Machine-learning estimates, not calculations

Formula & Symmetry & Case & Functional & Migration barrier [eV] \\
\hline
4H-SiC & - & carbon-vacancy-assisted migration of carbon-site hydrogen, charge state +1 & estimated r²SCAN & 2.75 \\
anatase TiO$_2$ & - & titanium-vacancy-assisted migration of titanium-site molybdenum, charge state -2 & ML-predicted HSE06 & 2.69 \\
rhombohedral LaAlO$_3$ & - & interstitial arsenic diffusion, charge state +5 & surrogate r²SCAN & 2.66 \\
Al2O3 & C2/m & I migration by the vacancy mechanism, θ-phase, on O's site, paired with a vacancy of O, charge +1 & estimated HSE06 & 4.23 \\